* Ba7Bi4Al4O7 [R3]: ML-r²SCAN density of states effective mass of holes 1.47 mₑ
* ordered Al$_{0.5}$In$_{0.3}$Ga$_{0.2}$P [P1], Va$_{\mathrm{P}}^{0}$ defect, phosphorus-rich environment: ML-r²SCAN unrelaxed defect formation energy 4.03 eV
* Ba3Ra2ZnP4 [Pna21]: ML-r2SCAN+rVV10 estimated minimum direct band gap with spin-orbit coupling 0.81 eV
* MgRh$_3$Ti$_2$ [P4/mmm]: ML-r²SCAN DOS at the Fermi level 0.63 per eV per atom
* AuLi$_2$ [Fm$\bar{3}$m]: ML-r²SCAN speed of sound (transverse waves) 1.48 km/s
* Cl$_2$Cs$_2$PdRb$_2$Se$_2$ [Cmmm]: ML-rev-vdW-DF2 magnetic moment per atom 0.000 μ_B/atom
* CuFe$_2$Si [Pm$\bar{3}$m]: ML-r²SCAN lightness (L*) 78.0
* B$_2$O$_6$PdSr [R$\bar{3}$]: ML-r²SCAN Debye temp. (from avg. phonon frequency) 1008 K
* NaCl(100) deposited on ZnIn$_2$Se$_4$(001), coincidence cell 2: ML-r2SCAN+rVV10 with HSE06 band edges conduction-band offset (NaCl minus ZnIn$_2$Se$_4$) 2.03 eV
* C$_3$OSe$_3$Y$_8$ [R$\bar{3}$m]: ML-r²SCAN hyperbolic bandwidth 0.000 eV
* In$_3$Sr$_4$Ti [I4/mmm]: ML-r²SCAN DOS at E$_F$ with SOC 0.560 per eV per atom
* B$_4$MoTi$_3$ [P$\bar{6}$2m]: ML-r²SCAN imaginary dielectric function ε$_2$ (interband only) at 1.5 eV 25.7